# Values estimated by a neural network for materials that may not exist

monoclinic GeO4Sn10F6 (P2_1/c) was studied in ML-r2SCAN+rVV10, where its conduction-band effective mass equals 0.8 m_0. Within ML-r2SCAN+rVV10, triclinic C22H34RuV6O12 (P-1) is found to have a conduction-band effective mass of 24 m_0.